# Predictions of a model fitted to DFT for known or invented materials (not calculations)

* orthorhombic Ag2GeO3(011) on a monoclinic Bi2In4S9(001) substrate: ML-r2SCAN+rVV10 (remark: this method failed a lab check) work of separation 1.22 J/m^2
* C17H14FeO3 [P-1, #2]: ML-DFT-r2SCAN electronic contribution to the dielectric constant from r2SCAN 3.09
* a-Si0.58B0.42O1.029N0.507: ML-r2SCAN with HSE06's shift (remark: a learned potential made the glass; this method failed a lab check) estimated Tauc gap 5.40 eV
* C11H11I3S [P21]: ML-DFT-HSE06 estimated band-gap energy 3.04 eV
* Mn2VO6 [P42/mnm, #136]: ML-r2SCAN+U elastic shear modulus 127 GPa
* C8H12N8O5 [P-1], (01-1) surface: ML-DFT-r2SCAN ionization potential 6.17 eV
* amorphous Sb24Ge12Se54Te10: ML-DFT-r2SCAN (remark: a learned potential made the glass) static relative permittivity εr 18.6
* monoclinic CuAl(11-2) on a cubic SrO(100) substrate: ML-r2SCAN+rVV10 (remark: this method failed a lab check) work of separation 1.18 J/m^2
* Al0.5625Ga0.4375As0.9375P0.0625–InAs heterointerface, (001) orientation, at the in-plane lattice constant of ZnS0.875Te0.125: ML-HSE06 + spin-orbit coupling (remark: this method failed a lab check) valence-band offset (Al0.5625Ga0.4375As0.9375P0.0625 minus InAs) -0.69 eV
* TiAl(101) on a tugarinovite-type WO2(111) substrate: ML-r2SCAN+rVV10 (remark: this method failed a lab check) work of separation 2.49 J/m^2
* orthorhombic Ca2Sn(0 0 1) surface: ML-DFT-r2SCAN r²SCAN adsorption energy of O -1.88 eV
* CdSe–In0.5Al0.5P heterointerface, (110) orientation, at the in-plane lattice constant of AlAs0.1875P0.8125: ML-HSE06 + spin-orbit coupling (remark: this method failed a lab check) conduction-band offset (In0.5Al0.5P minus CdSe) 0.74 eV